A fitted model's guesses for materials that may not exist.

Compound; Space group; Theory; Largest frequency gap in the phonon band structure [cm⁻¹]
lithium cobalt silver sulfide (Li2CoAg6S5); Pccm; ML-DFT-r2SCAN; 27
Pd2AgLiK2O4; P-1; ML-r2SCAN+U; 27
Au-Hg-Sn compound Au12HgSn6; R-3; ML-DFT-r2SCAN; 7
Ba7Zr(BO3)6; R-3; ML-DFT-r2SCAN; 223
YAlCSe; P63mc; ML-DFT-r2SCAN; 74
ordered Ti3Al0.75In0.25N2; P-3m1; ML-DFT-r2SCAN; 99
SrZnF4; I41/amd; ML-DFT-r2SCAN; 56
GeGa2O4; Ima2; ML-DFT-r2SCAN; 74